Surrogate-model predictions

Compound; Method; Work of separation [J/m2]
hexagonal Ta3AlC2 (0001)/hexagonal TiB2 (0001) interface; surrogate r2SCAN+rVV10; 8.04
cubic MnSe (100)/rhombohedral Bi2Te2Se (0001) interface; surrogate r2SCAN+rVV10; 0.39